Estimated by a model fitted to DFT

| Crystal | Functional | Remark | Work of separation [J/m²] |
|---|---|---|---|
| YNi2(110)/ZnWO4(010) | ML-estimated r²SCAN+rVV10 | this method failed a lab check: work of separation | 1.87 |
| P63/mmc NiSb(10-11) on Fm-3m Ba2MgWO6(100) | ML-estimated r²SCAN+rVV10 | this method failed a lab check: work of separation | 1.33 |
| HoTe(100)/InP(110) | ML-estimated r²SCAN+rVV10 | this method failed a lab check: work of separation | 0.86 |
| CaMoO4(001)/NaMgF3(101) | ML-estimated r²SCAN+rVV10 | - | 1.22 |
| MoP(0001)/Ir2P(110) | ML-estimated r²SCAN+rVV10 | - | 4.8 |
| MoC(10-10)/Nb3B2(111) | ML-estimated r²SCAN+rVV10 | - | 5.23 |
| CaS(100)/rhombohedral CuAlO2(01-12) | ML-estimated r²SCAN+rVV10 | - | 0.57 |
| Pm-3m ScF3(110) on R-3m SmSI(0001) | ML-estimated r²SCAN+rVV10 | - | 0.2 |
| I4/m Nb5Te4(100) on R-3m Bi3Se4(0001) | ML-estimated r²SCAN+rVV10 | - | 0.53 |
| δ-NbN(100)/Zr3O(10-11) | ML-estimated r²SCAN+rVV10 | - | 2.73 |
| Cu(001)/CoO-terminated delafossite-structured PtCoO2(01−11) interface | ML-estimated r²SCAN+rVV10 | this method has passed no lab check, and failed one on pairs that react | 2.31 |
| hexagonal C(0001)/Li(110) | ML-estimated r²SCAN+rVV10 | - | 0.91 |
| Ta2N(11-2-1)/Nb3B2(111) | ML-estimated r²SCAN+rVV10 | - | 5.07 |
| PrHg(110)/Y3Ge5(011) | ML-estimated r²SCAN+rVV10 | - | 1.85 |
| Cs2P3(001)/AlF3(01-12) | ML-estimated r²SCAN+rVV10 | - | 0.32 |
| Re(10-10)/ThCl4(101) | ML-estimated r²SCAN+rVV10 | this method failed a lab check: work of separation | 0.71 |
| Ti(0001)/TiAl-terminated antiperovskite-structured Ti3AlC(111) interface | ML-estimated r²SCAN+rVV10 | this method has passed no lab check, and failed one on pairs that react | 4.26 |
| ScRh3(110)/ScB2(10-11) | ML-estimated r²SCAN+rVV10 | - | 4.13 |
| P63/mmc NiAs(10-10) on Cmcm CaTi2O4(001) | ML-estimated r²SCAN+rVV10 | - | 1.84 |
| Ni2Si(100)/W5Si3(110) | ML-estimated r²SCAN+rVV10 | - | 4.7 |
| Ni(111) on HfN(001) (rock salt structure) | ML-estimated r²SCAN+rVV10 | this method has passed no lab check, and failed one on pairs that react | 3.67 |
| InTaO4(110)/BaCu4S3(010) | ML-estimated r²SCAN+rVV10 | - | 1.25 |
| HoTe(100)/Cu3Sn(001) | ML-estimated r²SCAN+rVV10 | - | 1.3 |
| Pd3Sn(111)/SrCO3(001) | ML-estimated r²SCAN+rVV10 | this method failed a lab check: work of separation | 0.49 |